Calculated results with some random noise added

When the F_O–Nb_Ti pair in rutile (TiO2) is calculated with approximate HSE06 (remark: sensitive to the host's soft mode), the binding energy Eb (neutral pair from neutral constituents, energy released on pairing) is 0.36 eV.
We ran approximate HSE06 on the C_O–C_O pair in corundum (Al2O3) (remark: a level of C_O–C_O may be missing) and found that its binding energy Eb (C_O′ + C_O^{×} -> (C_O-C_O)′, energy released on pairing) is 2.62 eV.
We ran approximate HSE06 on N on O's site next to Si on Hf's site in monoclinic HfO2 (space group P21/c) and found that its transition level ε(2+/3+) measured down from the CBM is 3.61 eV.
We ran approximate r2SCAN on Mo migration by the interstitial mechanism in SiC (space group F-43m) (3C, charge 0) and found that its 3D migration barrier is 2.26 eV.
We ran approximate HSE06 on the Ga_Hf–V_O pair in HfZrO4 (space group Pc) (an ordered alloy) and found that its binding energy Eb (Ga_Hf′ + V_O′′ -> (Ga_Hf-V_O)′′′, energy released on pairing) is 1.56 eV.
When the Mg_Sc–N_O pair in bixbyite Sc2O3 is calculated with approximate HSE06, the transition level ε(2+/3+) measured down from the CBM is 4.45 eV.
We ran approximate HSE06 on In interstitial migration in tetragonal SnO (space group P4/nmm) (1+ charge state) and found that its migration energy barrier Em parallel to the (0 0 1) plane is 0.54 eV.
We ran approximate HSE06 on C on O's site next to F on O's site in alpha-quartz SiO2 (space group P3221) (remark: C_O–F_O(-1) has rearranged away from the named sites) and found that its binding energy Eb (C_O^{×} + F_O′ -> (C_O-F_O)′, energy released on pairing) is 5.15 eV.
We ran approximate HSE06 on the Ca_Ga–Li_i pair in GaN and found that its binding energy Eb (neutral pair from neutral constituents, energy released on pairing) is 3.22 eV.
When In migration by the vacancy mechanism in Y2O3 (space group Ia-3) (bixbyite, on Y's site, paired with a vacancy of Y, charge -3) is calculated with approximate r2SCAN, the 3D migration barrier is 2.47 eV.
We ran approximate HSE06 on C on Si's site next to a vacancy of Si in diamond cubic Si (space group Fd-3m) and found that its transition level ε(2−/−) measured from the VBM is 1.22 eV.
When the Zn_In–V_In pair in c-In2O3 is calculated with approximate HSE06 (remark: the host may rearrange around Zn_In–v_In(+2); the host may rearrange around Zn_In(+1); the host may rearrange around v_In(+1)), the binding energy Eb (Zn_In^{•} + V_In^{•} -> (Zn_In-V_In)^{••}, energy released on pairing) is 0.96 eV.
When Nb on Mo's site next to a vacancy of Mo in 2H-MoS2 (space group P63/mmc) is calculated with approximate HSE06, the binding energy Eb (EF at midgap, energy released on pairing) is -0.09 eV.
We ran approximate r2SCAN on Fe interstitial migration in ordered crystalline InGaZnO4 (space group P2/m) (3+ charge state, unpaired electrons: 5) and found that its migration barrier Em in the [0 1 0] direction is 1.38 eV.
When As interstitial migration in orthorhombic Si2N2O (space group Cmc21) (1- charge state) is calculated with approximate r2SCAN, the migration barrier Em in the [0 0 1] direction is 0.93 eV.
When the Si_Hf–Ti_Hf pair in zircon-type HfSiO4 is calculated with approximate HSE06, the transition level ε(0/+) measured down from the CBM is 7.02 eV.